formula; method; valence-band offset (film minus the substrate) [eV]
tetragonal InGaSb₂ (112) [zincblende (110)]/orthorhombic Sr₂SnS₄ (010) heterointerface; ML-r2SCAN+rVV10 with HSE06 band edges; 2.00
P43212 Y2Ge2O7(100) on P63/mmc InSe(0001); ML-r2SCAN+rVV10 with HSE06 band edges; -3.51
B1 MgO (100)/Cd₂Sn (110) (Fm3̄m) heterointerface; ML-r2SCAN+rVV10 with HSE06 band edges; -2.24
wurtzite-derived Mg₂PN₃ (100)/monoclinic Cu₂GeS₃ (010) heterointerface; ML-r2SCAN+rVV10 with HSE06 band edges; -0.91
Pnnm PtO2(100) on Pn-3m Cu2O(111); ML-r2SCAN+rVV10 with HSE06 band edges; -0.17
cubic GaSb (100)/cubic RuTe₂ (100) heterointerface; ML-r2SCAN+rVV10 with HSE06 band edges; 0.97
body-centered cubic Ag₃PO₄ (100)/cubic BaSnO₃ (100) heterointerface; ML-r2SCAN+rVV10 with HSE06 band edges; 0.77
cubic Xe (111)/cubic GeTe (100) heterointerface; ML-r2SCAN+rVV10 with HSE06 band edges; -3.82